compound & symmetry & theory & rigidity modulus [GPa] \\
\hline
CdPtMn & #44 & ML-r2SCAN & 44.5 \\
InLaCa$_2$BaO$_6$ & #12 & ML-r2SCAN & 48.7 \\
antimony(III) oxide fluoride & #129 & ML-r2SCAN & 22.7 \\
AlCu$_{12}$Y$_4$ & #229 & ML-r2SCAN & 29.6 \\
MnFeRhO6 & P-31c & ML-r2SCAN+U & 92 \\
Sr16BiSc7W8O48 & P-1 & ML-r2SCAN & 76 \\
AgSc$_4$S$_2$ & #63 & ML-r2SCAN & 44.3 \\
Y$_7$SmTe$_2$C$_4$O$_2$ & #115 & ML-r2SCAN & 70 \\
Ho2Te3 & Pnma & ML-r2SCAN+rVV10 & 30.7 \\
InPt$_6$Y & #123 & ML-LDA & 77 \\
AgSi2F6 & C2221 & ML-r2SCAN+U & 5.6 \\
AuCuPtMg & #47 & ML-r2SCAN & 63 \\
Ba5Mn5Nb4Fe2Sn & Pmma & ML-r2SCAN & 18.5 \\
PtPr$_2$S$_5$ & #62 & ML-r2SCAN & 39.4 \\
GaLaU & #189 & ML-r2SCAN & 25.9 \\
Al$_4$Li$_4$Si$_2$Se$_7$S$_3$ & #63 & ML-r2SCAN & 15.4 \\